Approximate values: calculated results with some random noise added.

Here the ΔEm for migration in the (0 0 1) plane for interstitial Cu diffusion in bulk 2H-WS2 (P6_3/mmc, q=+1) is given by approximate DFT-HSE06 as about 0.17 eV.
The table lists the approximate HSE06 (VASP, unrelaxed) shift in the Schottky barrier for electrons for the Ga_Si defect coordinated to 1 Ge and 3 Si at site 1 in plane 5 of Si0.5Ge0.5/a-Ti0.33(Si,Ge)0.67 junction sample 4 as 0.90 eV.
The approximate DFT-HSE06 data give the binding energy Eb (energy cost of separating the pair) for Al_Ga× + Ga_i• -> (Al_Ga-Ga_i)• for a Ga–Al defect pair (Ga_i–Al_Ga) in beta-Ga2O3 (C2/m) as 0.23 eV.
The entry for Al2O3(100) (C2/m) contacted by Ca(110) (Fm-3m) (remark: this method failed a lab check: a barrier's change between two metals on one substrate) records the approximate r²SCAN+rVV10 with HSE06 band edges p-type SBH as about 5.74 eV.
Density functional theory with approximate DFT-r2SCAN puts the band offset shift (AlN − GaN) for Sb in place of N at the interface of AlN on GaN(0001) (0.71×10¹⁴ per cm²) at -0.06 eV.
For a system consisting of Si substituting for Al or Ga at the Al0.25Ga0.75N/GaN(0001) interface (at a coverage of 2.85 × 10¹⁴ atoms cm⁻²), the approximate DFT-HSE06 bulk-to-interface segregation energy ΔE_seg (GaN bulk reference) is about 0.09 eV.
